Compound	Symmetry	Method	Hole mass (in the ab plane) [m_e]
rhombohedral CrSnV2O10	R-3m, no. 166	ML-r²SCAN+rVV10	2.6
rhombohedral KNa2LaCl6	R3, no. 146	ML-r²SCAN+rVV10	18
Sr6N3H2Cl	P-3m1	ML-r2SCAN	13
K2SrCr2O8	R-3m	ML-r2SCAN	2.8
Rb4PoSe5	I4	ML-r2SCAN	6
tetragonal NpGe2S6	P4_2/m, no. 84	ML-r²SCAN+rVV10	4
tetragonal K3PuF8	I4/mmm, no. 139	ML-r2SCAN	19
rhombohedral Na8MnO6	R-3, no. 148	ML-r²SCAN+U	16
trigonal RbRaVF6	P3m1, no. 156	ML-r²SCAN+U	24
hexagonal YHSe	P-6m2, no. 187	ML-r2SCAN	0.19
rhombohedral Sr2LaRuO6	R-3, no. 148	ML-r2SCAN	3
hexagonal ordered Cs2.5Li0.5Sb	P6_3/mmc, no. 194	ML-r²SCAN+rVV10	2.2
Ba3Co(HN)3	P63/m	ML-r2SCAN	10
tetragonal Rb2MgBeSb2	P-4m2, no. 115	ML-r2SCAN	0.4
Ni2FeGaO4	P-3m1	ML-r²SCAN+U	4
rhombohedral C21H21ClCo	R3, no. 146	ML-r²SCAN+rVV10	30
rhombohedral CsNaGa2H8	R-3, no. 148	ML-r2SCAN	3
Sr2CaPCl3	P4/mmm	ML-r²SCAN+rVV10	0.5
rhombohedral Ca2Cr3C3N8	R-3, no. 148	ML-r2SCAN	4
tetragonal K2SBr4	I4/mmm, no. 139	ML-r²SCAN+rVV10	4
tetragonal ordered Ba0.75Ca0.25S	P4/mmm, no. 123	ML-r²SCAN+rVV10	0.8
rhombohedral Ag5I4F	R3m, no. 160	ML-r²SCAN+rVV10	0.7
MgGa2MoN4	I-42m	ML-r2SCAN	1.3
tetragonal NdBi3O4I4	P4mm, no. 99	ML-r²SCAN+rVV10	0.5